Estimates, from a fitted model

Columns: ML-estimated elastic constant C11 [GPa]; ML-estimated thermal conductivity [W/(m K)]
CoCu3 = 189, 92
NaAsI4 = 23.6, 0.414
PbMg0.8Nb0.2O3 = 193, 2.21
Pb0.85Sn0.15 = 49.4, 22.4
Y3Hf3GaMo6O30 = 141, 2.23
Er3.94Pr0.06MgNi = 78, 1.00
Cr3Pd = 287, 6.8
CoLaCu2 (Fm-3m) = 119, 16.3
RbAsPd2F10 = 37.0, 1.37
Cr1.83Ga0.17O3 = 358, 9.1
Mn2.43Fe0.47Ca0.12Al1.98Si2.7Ge0.3O12 = 301, 3.86
Mn3In = 116, 6.0
Sc2AlF9 = 237, 7.1
TaIrIn = 279, 8.5
MgSmB (P-62m) = 144, 9.0
CsC3Cl10 = 12.6, 0.99
RhSI = 106, 5.7
As2NiS6 = 61, 3.66
Mg2H8S3N2O12 = 86, 1.49
SrSnF6 = 53, 2.65
Zr0.7Hf0.3 = 151, 20.4
palladium(I) chloride (PdCl) = 45.4, 5.7
Ta0.9Pt0.1 = 329, 13.2
Ca3Al4 = 90, 27.6